# Neural-network predictions for real and hypothetical materials

We ran ML-r2SCAN+rVV10 on PdGeO3 (space group C2/m, #12) (at T = 300 K) and found that its lattice thermal conductivity in 100 nm grains is 14 W/(m K).
When IrS2 (space group R-3m) (at 300 K) is calculated with ML-r2SCAN+rVV10, the lattice thermal conductivity in 100 nm grains is 17 W/(m K).